Throughout this document, values are a machine-learned model's estimates of what the named functional would produce, not calculations or measurements. Some random noise has been added.

Question: For the In-on-Ge substitution where Ca<sub>5</sub>Si<sub>3</sub> meets germanium (001) (remark: an idealized interface), what is the segregation energy (best interface site versus semiconductor bulk, negative values favour pile-up) in surrogate r²SCAN? Answer: about -0.91 eV.
Checked the surrogate r²SCAN segregation energy (dopant energy at the best interface site minus that inside the semiconductor) for the C-on-Si substitution at the interface of YCu<sub>2</sub> on silicon (111) (remark: an idealized interface) and got -0.3 eV.
The surrogate r²SCAN number for the dopant segregation energy of an interface between platinum and silicon (111) containing an extra Pd atom between lattice sites (remark: an idealized interface) is -2.6 eV.
With surrogate r²SCAN, the segregation energy (negative when the best interface site is more stable than a site inside the semiconductor) for strontium monosilicide on SiGe (110) with the C interstitial at the interface (remark: an idealized interface) is -1.80 eV.
In the case of the YGa<sub>6</sub>/silicon (001) heterointerface hosting the In-on-Si substitution (remark: an idealized interface), the best-site segregation energy (interface minus semiconductor interior) from surrogate r²SCAN is -1.7 eV.
Going by surrogate r²SCAN, the best-site segregation energy (interface minus semiconductor interior) for the Se_Si substitutional defect in the interfacial region of Er<sub>5</sub>Si<sub>3</sub> (Mn5Si3 type)/silicon (001) (remark: an idealized interface) should be -2.49 eV.
Result for interstitial W placed at the ditantalum silicide-on-SiGe (001) interface (remark: an idealized interface), surrogate r²SCAN level, segregation energy: about -3.01 eV.
For one S atom in an interstitial position sitting between the VIr film and the silicon (111) surface (remark: an idealized interface), we find the surrogate r²SCAN best-site segregation energy to be -2.53 eV.
The table lists the surrogate r²SCAN interfacial dopant segregation energy for the O_i defect at the silicon (111) face beneath a layer of ytterbium (remark: an idealized interface) as -2.0 eV.
Note on Mg occupying one Si site at the interface that silicon (110) forms with platinum digermanide (remark: an idealized interface): energy of segregation (dopant at the optimal interface site minus dopant in the semiconductor) with surrogate r²SCAN is -3.4 eV.
Surrogate r²SCAN puts the interface segregation energy (referenced to the dopant inside the semiconductor, negative if the best interface site attracts it) for the trivanadium silicide/silicon (110) heterointerface hosting one Sn atom in place of a host Si atom (remark: an idealized interface) at -0.1 eV.
With exchange and correlation described by surrogate r²SCAN, the interfacial segregation energy for the Mn interstitial at the boundary between silicon (110) and a film of PtSn<sub>4</sub> (relaxed from COD 1522862) (remark: an idealized interface) is -1.19 eV.
Surrogate r²SCAN solute segregation energy (energy with the dopant at its preferred interface site less that with it in the semiconductor) for substitutional Al on the Si site at the silicon (001) face beneath a layer of YIn<sub>3</sub> (remark: an idealized interface): -1.3 eV.
The table lists the surrogate r²SCAN best-site segregation energy for substitutional N on the Si site at an interface site in the Rh<sub>2</sub>Si/silicon (111) stack (remark: an idealized interface) as -2.1 eV.
The surrogate r²SCAN functional places the best-site segregation energy for the Zr interstitial at the interface between titanium (hcp) and SiGe (110) (remark: an idealized interface) at -2.66 eV.
Property: interfacial dopant segregation energy; system: the Zr_i defect at the junction of IrGa and silicon (110) (remark: an idealized interface); surrogate r²SCAN value: about -2.4 eV.
